Estimates for ideal, clean interfaces

film of tetragonal SnO2(110) on cubic CdF2(111)
functional: ML-estimated r2SCAN+rVV10
work of separation: 1.36 J/m²

I4/mmm SrGa4(101) on I-42d CuInSe2(101)
functional: ML-estimated r2SCAN+rVV10
remark: this method failed a lab check: work of separation
work of separation: 1.25 J/m²